Estimates, from a fitted model

Columns: ML-estimated bandgap [eV]; ML-estimated static dielectric constant
Sr3S4 (I-43d) = 2.56 11.6
Cr1.5In0.5S3 = 1.14 13.6
Nd(InTe2)3 = 0.65 21.7
Eu3Ag2Zr2Se8 = 1.33 22.3
Tl6Zn3SbSeI13 = 2.21 15.5
Si0.4Te0.2Pb0.8Se0.6 = 0.70 28.6
K0.1Na0.9Br = 6.88 6.1
Ga1.5Cu0.66S2.34 = 2.38 9.5
Zr6K7F31 = 8.55 7.8
Zr0.96Cu0.04O2 = 4.43 23.9
CrGeS3 = 1.39 10.7
KAg2SbTe0.02S2.98 = 2.08 16.4
Zn0.98Co0.02S = 3.61 8.5
Cu6PS4.7O0.3Br = 2.15 9.6
Fe2ZnS4 = 0.71 15.2
Bi3Mo4O16F = 2.98 27.9
In0.9Ga0.1P = 1.48 12.4
Ge0.9ZrNi0.1O4 = 4.45 17.5
Rb2PdN2 = 1.26 9.2
La4S9SbSc = 1.84 24.4
ZnCuAgGeTe4 = 0.71 13.3
NiPbS0.15O2.85 (R3c) = 2.26 21.0
Cd0.97Zn0.03Te0.96Se0.04 = 1.48 10.3
SmZnTl2Br7 = 3.50 13.2